Surrogate-model predictions:

ML-r2SCAN with HSE06's shift predicts that glassy HfO2-La2O3-BaO-TiO2 (18.8 mol% BaO, 17.6 mol% La2O3 and 17.6 mol% TiO2, balance HfO2) (remark: a learned potential made the glass; this method failed a lab check) has a predicted Tauc gap of 4.71 eV.